Machine-learning estimates for possibly hypothetical materials

According to ML-HSE06 + SOC, the In0.625Ga0.375As0.5625P0.4375/In0.5Ga0.5As0.5Sb0.5 heterojunction, (001) orientation, at the in-plane lattice constant of InP (remark: this method failed a lab check) has an electron barrier from the first layer into the second of 0.16 eV.
At the ML-HSE06 + SOC level, the Ga0.8125In0.1875As/Ga0.625Al0.375As heterojunction, (110) orientation, at the in-plane lattice constant of GaP (remark: this method failed a lab check) shows an electron barrier from the first layer into the second of 0.18 eV.
At the ML-HSE06 + SOC level, the InP0.25As0.75/AlSb0.9375As0.0625 heterojunction, (001) orientation, at the in-plane lattice constant of AlSb (remark: this method failed a lab check) shows an electron barrier from the first layer into the second of 1.32 eV.
At the ML-HSE06 + SOC level, the Mg0.75Zn0.25S/Ga0.3125Al0.6875As heterojunction, (001) orientation, at the in-plane lattice constant of GaAs (remark: this method failed a lab check) shows an electron barrier from the first layer into the second of 0.03 eV.
According to ML-HSE06 + SOC, the Ga0.875Al0.125As/Ga0.75Al0.25As heterojunction, (001) orientation, at the in-plane lattice constant of In0.125Al0.875Sb (remark: this method failed a lab check) has an electron barrier from the first layer into the second of 0.16 eV.
According to ML-HSE06 + SOC, Zn0.125Mg0.875S0.6875Se0.3125/GaAs0.5P0.5 on GaP(110) (remark: this method failed a lab check) has an electron barrier from the first layer into the second of 0.07 eV.
At the ML-HSE06 + SOC level, the Al0.875In0.125N/In0.0625Al0.1875Ga0.75N heterojunction, (0001) orientation, at the in-plane lattice constant of GaN (remark: this method failed a lab check) shows an electron barrier from the first layer into the second of -0.61 eV.
At the ML-HSE06 + SOC level, the Sn/AlP0.8125As0.1875 heterojunction, (110) orientation, at the in-plane lattice constant of GaAs (remark: this method failed a lab check) shows an electron barrier from the first layer into the second of 0.10 eV.
According to ML-HSE06 + SOC, the InAs/GaAs heterojunction, (001) orientation, at the in-plane lattice constant of InP (remark: this method failed a lab check) has an electron barrier from the first layer into the second of 0.38 eV.
At the ML-HSE06 + SOC level, the GaSb/Zn0.4375Cd0.5625Se0.1875Te0.8125 heterojunction, (001) orientation, at the in-plane lattice constant of In0.81Al0.19As (remark: this method failed a lab check) shows an electron barrier from the first layer into the second of -0.08 eV.
At the ML-HSE06 + SOC level, Cd0.3125Mg0.6875S/In0.125Ga0.875As0.8125P0.1875 on In0.25Ga0.75As(110) (remark: this method failed a lab check) shows an electron barrier from the first layer into the second of -0.36 eV.
According to ML-HSE06 + SOC, the Ga0.6875In0.3125As/In0.0625Al0.125Ga0.8125As heterojunction, (001) orientation, at the in-plane lattice constant of InP (remark: this method failed a lab check) has an electron barrier from the first layer into the second of 0.25 eV.
At the ML-HSE06 + SOC level, the Ga0.75In0.25As/In0.25Al0.75As0.5625Sb0.4375 heterojunction, (001) orientation, at the in-plane lattice constant of GaSb (remark: this method failed a lab check) shows an electron barrier from the first layer into the second of 1.03 eV.
According to ML-HSE06 + SOC, the In0.5Ga0.5As0.0625Sb0.9375/Ga0.5Al0.5Sb heterojunction, (001) orientation, at the in-plane lattice constant of AlSb (remark: this method failed a lab check) has an electron barrier from the first layer into the second of 0.59 eV.
At the ML-HSE06 + SOC level, GaAs0.5625Sb0.4375/Zn0.5625Cd0.25Mg0.1875Se on ZnTe(001) (remark: this method failed a lab check) shows an electron barrier from the first layer into the second of 0.22 eV.
At the ML-HSE06 + SOC level, the Cd0.9375Hg0.0625S/GaP0.1875As0.8125 heterojunction, (001) orientation, at the in-plane lattice constant of GaAs (remark: this method failed a lab check) shows an electron barrier from the first layer into the second of 0.75 eV.